Estimates, from a fitted model

For each compound: ML-estimated resistivity [μΩ cm]; ML-estimated Debye temperature [K]
YbPd2Ge is 68 193
TiSn is 100 321
Hf6As0.05N0.95O is 120 254
SiMo2N is 42 533
Pr3Re3Te11 is 260 165
LuCoZnSb is 64 263
Sb2Pt3 is 58 191
Tb3Si3.6Sn0.4Cu4 is 38 393
Hf5Zr6 is 41 244
TiAlFeCo2Sn is 120 439
NdAl4Si2Au is 44 371
Nb0.98V0.02 is 20 270
Tb0.4Gd0.6 [P63/mmc, No. 194] is 170 170
CoPt2 is 13 298
CoB2Pt2Rh5 is 42 328
Nb0.25Bi0.75O1.01 is 52 224
GdSi2 (gadolinium disilicide) is 35 336
Tm2LuSbPt5 is 80 224
SrMn7Si3GeC3 is 210 502
As6FeP2Sn8 is 120 249
Hf5P3 [P63/mcm, No. 193] is 200 294
Sm6Sb2Fe is 210 210
Ce2Pd3P5 is 160 312
Ge5Eu2Si4 is 100 315